Output of a DFT surrogate for possibly hypothetical materials (not simulated directly)

Formula & Space group & Case & Functional & Remark & Result \\
\hline
Zr4Nb4Mn7 & I4/mmm & - & ML-r2SCAN meta-GGA & - & plasma energy ħω_p 2.34 eV \\
CaBe2Te3 & Cc & - & ML-r2SCAN meta-GGA & - & static dielectric constant 10.0 \\
GaTe & R3m & C on Te's site & ML-HSE06 hybrid DFT & further charges may be stable & (0/-) charge transition level above the VBM 0.11 eV \\
AlGaAs$_{2}$(100) [zincblende (110)]/SrCN$_{2}$(01$\bar{1}$2) junction & - & - & ML-r²SCAN+rVV10 & this method failed a lab check & work of separation per unit area 1.12 J/m^2 \\
amorphous Si$_{0.68}$Ti$_{0.16}$Y$_{0.09}$Hf$_{0.07}$O$_{1.955}$ & - & - & ML-r²SCAN+rVV10 & a learned potential made the glass & E 72 GPa \\
amorphous As58Al42 oxynitride with 20% N & - & - & an ML model of a learned potential & - & mass per unit volume 3.66 g cm⁻³ \\
monolayer PbI2 on Ta2Se & - & - & ML-r²SCAN+rVV10 with HSE06 band edges & this method failed a lab check & electron Schottky barrier -0.31 eV \\
monoclinic Sc$_{4}$Ni$_{2}$Tl$_{5}$ & P2/m, No. 10 & - & ML-r2SCAN meta-GGA & - & predicted band gap E$_{g}$ 0.00 eV \\
monoclinic AlGa$_{2}$As$_{3}$ & Cc, No. 9 & substitutional Zn on the Ga site (Zn$_{Ga}$) & an ML model of the study of a defect (r²SCAN+rVV10, against HSE06's band edges) & further charges may be stable & defect formation energy E$_{f}$ (E$_{F}$ at midgap, most favorable chemical potentials) -0.17 eV \\
tetragonal BaS$_{3}$Si & I4mm, No. 107 & (0 0 1) facet & ML-DFT (PBEsol) & - & E$_{surf}$ 0.31 J/m^2 \\
monoclinic CaMoOF$_{8}$ & Cm, No. 8 & - & ML-r²SCAN+U+rVV10 and HSE06 & - & static dielectric constant 5.09 \\
Al(110)/OsP$_{2}$(101) & - & - & ML-r²SCAN+rVV10 with HSE06 band edges & this method failed a lab check & electron Schottky barrier 0.64 eV \\
amorphous Al$_{0.18}$Se$_{0.56}$S$_{0.26}$ & - & - & ML-r²SCAN+rVV10 & a learned potential made the glass & formation energy per atom -0.31 eV/atom \\
cubic zinc chromite & Fd$\bar{3}$m, No. 227 & neutral vacancy on the Cr sublattice (V$_{Cr}$), Cr-rich & ML-r2SCAN meta-GGA & - & E$_{f}$ 6.82 eV \\
I4/mmm TiAl3(112) on Pbam Ru5Si3(110) & - & - & ML-r²SCAN+rVV10 & this method failed a lab check & work of separation per unit area 4.43 J/m^2 \\
monoclinic H$_{11}$C$_{5}$N$_{2}$O$_{2}$ & P2$_{1}$, No. 4 & - & ML-r2SCAN meta-GGA & - & average lattice thermal conductivity κ$_{L}$ at 300 K without isotope scattering (Boltzmann transport equation, r2SCAN) 1.58 W/m·K \\